Surrogate-model predictions

Calculations on Li on Y's site next to Ta on Y's site in C-type Y2O3 with ML-HSE06 yield a binding energy (positive if they attract) (Li_Y(-2) + Ta_Y(+2) → Li_Y–Ta_Y(0)) of 1.34 eV.
Calculations on a complex of Si on the Al sublattice and Br substituting for N at nearest-neighbour separation in wurtzite AlN with estimated HSE06 yield a binding energy of the +1 complex of 0.79 eV.
With estimated HSE06, we obtain for Be on Hf's site next to Na on Hf's site in monoclinic HfO2 [P21/c] (remark: shallow levels aren't counted) a -3/-5 level relative to the VBM of 2.58 eV.
With ML-estimated HSE06, we obtain for a complex of Ba on the Si site and P at a Si site in β-Si3N4 (remark: shallow levels aren't counted) a E_C − ε(-1/-3) of 0.92 eV.
Calculations on Li at a site normally held by Al with the N_i defect as its nearest neighbour in α-Al2O3 with ML-estimated HSE06 yield a binding energy for E_F pinned at the valence band's top of 1.38 eV.
With surrogate HSE06, we obtain for the Lu_B-Be_i complex in bulk hexagonal BN a fixed-charge binding energy (q = -1) of 1.51 eV.
Calculations on the +2 state of Be in interstitial configuration in zinc-blende BAs with estimated r2SCAN yield a migration barrier of 1.32 eV.
Calculations on the H_i defect and Co at an interstitial site side by side in β-Ga2O3 with ML-estimated HSE06 (remark: shallow levels aren't counted) yield a (+2/0) level measured from the valence band maximum of 4.07 eV.
With ML-estimated HSE06, we obtain for the C_As-Y_In complex in In0.5Ga0.5As, with In and Ga in alternate (001) planes (the real alloy is mostly random) a binding energy with pair and constituents neutral of 0.17 eV.
With ML-predicted HSE06, we obtain for the Au_Ge-Sb_Si complex in zinc-blende SiGe (an ordered alloy) a binding energy (positive if they attract) (Fermi level at the conduction band's bottom) of 1.07 eV.
Calculations on fluorine in place of one nitrogen atom paired with gallium replacing a nitrogen atom in wurtzite GaN with estimated HSE06 (remark: shallow levels aren't counted) yield a ε(+4/+3) referenced to the valence band edge of 0.39 eV.
With ML-HSE06, we obtain for substitutional lutetium on the calcium sublattice paired with a cobalt interstitial in fluorite CaF2 (remark: shallow levels aren't counted) a 0/-1 charge-state transition energy above the VBM of 9.27 eV.
Calculations on mobile interstitial Zr in the +1 charge state in silicon with estimated r2SCAN yield a diffusion barrier of 2.25 eV.
Calculations on P on Zr's site next to a vacancy of Zr in monoclinic ZrO2 with ML-HSE06 yield an equilibrium binding energy at the conduction band's bottom of -0.2 eV.
With estimated HSE06, we obtain for Te on the C site paired with interstitial K in 4H-SiC [P63mc] a fixed-charge binding energy (q = +3) of -0.75 eV.
Calculations on Be on interstitial sites in the +2 charge state in LaAlO3 (rhombohedral) with surrogate r2SCAN yield a migration energy of 1.34 eV.
Calculations on one As atom in place of a host Sn atom paired with a single Zn atom replacing Sn at nearest-neighbour distance in alpha-SnO [P4/nmm] with ML-estimated HSE06 yield a neutral binding energy of 0.57 eV.
With ML-predicted r2SCAN, we obtain for the Nb_Be-V_Be pair with charge -1 in wurtzite BeO an activation energy for migration of 3.02 eV.
Calculations on Te substituting for O with an extra Cu atom between lattice sites as its nearest neighbour in low quartz (SiO2) with surrogate HSE06 yield a binding energy of the pair in charge state +1 of 0.77 eV.
With ML-predicted r2SCAN, we obtain for La substituting Ga and migrating via a Ga vacancy with charge -3 in GaP [F-43m] (zinc-blende) a long-range migration barrier of 2.5 eV.
Calculations on a complex of hafnium substituting for gallium and indium on the gallium site in zinc-blende GaAs with surrogate HSE06 yield an energy released by the reaction Hf_Ga(+1) + In_Ga(0) → Hf_Ga–In_Ga(+1) of 0.01 eV.
With surrogate HSE06, we obtain for a complex of substitutional Ga on the Hf sublattice and substitutional La on the Hf sublattice in Hf0.5Zr0.5O2 in hafnia's polar orthorhombic form, with Hf and Zr in alternate (001) planes a binding energy (positive if they attract) (Ga_Hf(-1) + La_Hf(-1) → Ga_Hf–La_Hf(-2)) of 0.13 eV.
With surrogate HSE06, we obtain for F replacing an O atom beside a Be atom occupying an In site in InGaZnO4 [P2/m] (an ordered alloy) a binding energy (positive if they attract) (Be_In(-1) + F_O(+1) → Be_In–F_O(0)) of 0.85 eV.
With surrogate HSE06, we obtain for the Ti_Ge substitutional defect as a nearest neighbour of the Mn interstitial in quartz-type GeO2 a binding energy with the Fermi level at mid-gap of 0.24 eV.
With ML-predicted HSE06, we obtain for the S_O-Cl_i complex in Si2N2O [Cmc21] a binding energy (Fermi level at mid-gap) of 0.88 eV.
Calculations on the Sc_In-N_i pair in bixbyite In2O3 with ML-estimated HSE06 yield a reaction energy gain for Sc_In(0) + N_i(-1) → Sc_In–N_i(-1) of 0.41 eV.
With surrogate HSE06, we obtain for a single C interstitial with Si on the Hf sublattice as its nearest neighbour in hafnon, HfSiO4 a binding energy (positive if they attract) (Si_Hf(0) + C_i(+2) → Si_Hf–C_i(+2)) of 3.32 eV.
Calculations on F_O–V_O pair [+1] in TiO2 [P42/mnm] (rutile) with ML-estimated r2SCAN yield an activation energy for migration of 1.95 eV.
With ML-HSE06, we obtain for the Mg_Zn-Nb_Zn pair in wurtzite ZnO (remark: shallow levels aren't counted) a thermodynamic +2/+1 level above the valence band of 2.01 eV.
With ML-estimated HSE06, we obtain for an extra, interstitial Sb atom beside an extra, interstitial N atom in zinc-blende GaSb [F-43m] a binding energy of the neutral pair of 1.44 eV.
With ML-HSE06, we obtain for As_i, q = +5 in LiTaO3 (rhombohedral) a kinetic barrier to long-range diffusion of 3.12 eV.
With estimated HSE06, we obtain for Ba on La's site next to a vacancy of O in hexagonal La2O3 a fixed-charge binding energy (q = 0) of 0.29 eV.